Machine-learning estimates (not first-principles results).

1. Hf2MoPd6 [C222]: ML-r2SCAN predicted E_gap 0.00 eV
2. Mg3IrO6 [R3]: ML-r2SCAN effective hole mass 3.7 mₑ
3. interface of HgxCd1−xTe (x = 0.125) with CdxMg1−xTe (x = 0.6875) grown on CdTe(001): ML-HSE06 + spin-orbit coupling (remark: this method failed a lab check) ΔEv (Hg0.125Cd0.875Te relative to Cd0.6875Mg0.3125Te) 0.26 eV
4. SrCuSeF [P4/nmm]: ML-HSE06 predicted E_gap 2.54 eV
5. BaPSe3 (2L): ML-r²SCAN+rVV10 (remark: this method failed a lab check) separation work 0.252 J/m2
6. Pbam Ca2SnO4(010) on R-3m CdCN2(01-12): ML-r²SCAN+rVV10 with HSE06 band edges ΔEv (Ca2SnO4 relative to CdCN2) -1.43 eV
7. 4H-SiC(0001)/Re interface: ML-r²SCAN with HSE06 band edges (remark: this method failed a lab check) barrier height ΦBn 1.54 eV
8. BaNi2P2 [Cm], (110) face: ML-r2SCAN work function φ 3.33 eV
9. TCP (Ca3(PO4)2) [Amm2], (122) face: ML-r2SCAN surface energy per unit area 0.77 J/m2
10. Ni2In on 4H-SiC(0001): ML-r2SCAN γ_int 0.71 J/m2
11. Ga2AsP(001)/PtSn4 interface: ML-r²SCAN with HSE06 band edges (remark: this method failed a lab check) barrier height ΦBn 1.16 eV
12. CsK7Sr4Pa4Se16 [P2/m]: ML-r²SCAN+rVV10 heat of formation -1.79 eV atom⁻¹